Estimates for ideal, clean interfaces

formula  method  remark  result
hexagonal Cd(10-10) covered by rhombohedral perovskite LaCuO3(01-12)  estimated r²SCAN+rVV10  -  work of separation (WoS) 2.59 J/m2
Fm-3m ZrO2(110) on P-6m2 InSe(0001)  estimated r²SCAN+rVV10  -  work of separation (WoS) 0.47 J/m2
hexagonal Hf(0001) covered by cubic Co2MnSi(110)  estimated r²SCAN+rVV10  -  work of separation (WoS) 4.43 J/m2
cubic Li2Se(110) covered by cubic TiC(100)  estimated r²SCAN+rVV10  this method failed a lab check: work of separation  work of separation (WoS) 0.64 J/m2
cation-ordered rock-salt Li3NbO4(110) covered by cubic CaS(100)  estimated r²SCAN+rVV10  -  work of separation (WoS) 0.82 J/m2
Ca(111) deposited on fluorite-structured BaF2(111)  estimated r²SCAN+rVV10  this method failed a lab check: a work of adhesion's change between two substrates  interfacial cleavage energy 0.5 J/m2
P6/mmm LaCu2(10-11) on I4/mmm ZrH2(112)  estimated r²SCAN+rVV10  -  work of separation (WoS) 1.82 J/m2
Fe(110) deposited on rhombohedral MoB2-structured MoB2(01−12)  estimated r²SCAN+rVV10  this method has passed no lab check, and failed one on pairs that react  interfacial cleavage energy 4.13 J/m2
hexagonal PtSb(10-10) covered by cubic ZrN(100)  estimated r²SCAN+rVV10  -  work of separation (WoS) 1.44 J/m2
NaCl-type PaN(100) covered by orthorhombic Y4C5(110)  estimated r²SCAN+rVV10  -  work of separation (WoS) 1.95 J/m2
cubic CuCl(110) covered by tetragonal BiOF(001)  estimated r²SCAN+rVV10  -  work of separation (WoS) 0.28 J/m2
tetragonal InGaSb2(100) [zincblende (110)] covered by tetragonal WSi2(001)  estimated r²SCAN+rVV10  this method failed a lab check: work of separation  work of separation (WoS) 1.36 J/m2